# Output of a DFT surrogate for possibly hypothetical materials

ML-DFT (r2SCAN) gives Ir$_2$MnZr (P4/mmm) a plasma frequency of 4.30 eV.
ML-r2SCAN+rVV10 gives a-Si$_{0.72}$Ti$_{0.23}$Zn$_{0.05}$O$_{1.95}$ (remark: a learned potential made the glass) a formation energy of -2.98 eV/atom.
ML-DFT (r2SCAN) gives a-SiO$_2$/a-HfO$_2$ (oxide layer: 75% V + 25% Ga) (remark: a learned potential made the glass; this method failed a lab check; the HfO2 is largely crystalline) a threshold shift of -0.105 V.
ML-DFT (r2SCAN) predicts that CaY2O4 (P21/c) has an electronic permittivity of 3.85.
ML-DFT (r2SCAN) gives F$_6$GdLiRb$_2$ (P2$_1$) a predicted band gap of 6.29 eV.
ML-DFT (r2SCAN) gives a-As$_{33}$Ge$_{33}$Pb$_9$S$_{25}$ (remark: a learned potential made the glass) a static dielectric constant of 20.6.
ML-DFT (r2SCAN) gives a (101) slab of Mo$_2$O$_7$Sr (P1) a surface energy of 0.41 J/m2.
ML-DFT (r2SCAN) predicts that a (031) slab of Fe$_4$Pd$_2$Zr (Pnnm) has a surface energy of 2.03 J/m2.
ML-HSE06 with spin-orbit coupling where it matters, averaged at 300 K, over all directions predicts that GeHgRb$_2$Se$_3$Te (Cm) has a mean hole mass in HSE06 of 0.88 mₑ.
ML-HSE06, on the structure from r2SCAN+rVV10 gives As$_3$Cd$_2$PSi$_2$ (P2$_1$2$_1$2$_1$) an electronic permittivity in HSE06 of 10.2.
ML-r2SCAN with HSE06's shift predicts that a-Ge$_{22}$S$_{40}$Se$_{38}$ (remark: a learned potential made the glass; this method failed a lab check) has a predicted Tauc gap of 2.01 eV.
ML-hybrid DFT (HSE06) predicts that N$_3$NiSr (C2/m) has a predicted band gap of 1.78 eV.
ML-DFT (r2SCAN) gives Co2PtAl3 (P4/mmm) a phonon-limited resistivity at 300 K of 7.4 μΩ cm.
ML-DD-RSH-CAM gives antisite copper on the cadmium sublattice (Cu$_{Cd}$) in copper cadmium tin sulfide (Cu$_2$CdSnS$_4$) (I$\bar{4}$2m) (remark: further charges may be stable) a transition level above valence band (0/-1) of 0.89 eV.
ML-DFT (r2SCAN) gives a (10$\bar{1}$) slab of AgAlO$_8$Se$_2$ (C2/m) an ionization energy of 7.34 eV.
ML-DFT (r2SCAN) predicts that a Lu contact to ZnO(10$\bar{1}$0) has an interface energy of -7.10 J/m².
ML-r2SCAN+rVV10 gives HgO$_8$Re$_2$Zn (C2/m) a hole mass of 3.8 m_e.
ML-hybrid DFT (HSE06) predicts that As$_6$Mg$_{10}$O$_{29}$Ti$_2$ (R$\bar{3}$m) has an electronic permittivity of 3.31.
ML-r2SCAN+U gives AcTiTe2 (R-3m) an energy of formation of -1.24 eV/atom.
ML-DFT (r2SCAN) gives BaCa$_9$N$_4$Ni$_2$Pd$_8$ (P1) a bulk modulus of 71 GPa.
ML-DFT (r2SCAN) predicts that a (110) slab of Co$_2$GeHf (Fm$\bar{3}$m) has a work function of 4.17 eV.
ML-hybrid DFT (HSE06) predicts that fluorine replacing oxygen (F$_{O}$) in BaO$_5$Sm$_2$Sn (P3$_1$21) (remark: further charges may be stable; 4f levels left out) has a transition level above valence band (+1/0) of 2.64 eV.
ML-r2SCAN+rVV10 with HSE06 band edges predicts that hexagonal PdTe(10$\bar{1}$0)/c-BN(110) (remark: this method failed a lab check) has an electron barrier of 2.98 eV.
ML-r2SCAN+rVV10 gives C$_{18}$H$_{14}$N$_4$O$_2$ (P$\bar{1}$) a mean electron mass of 5.1 m_e.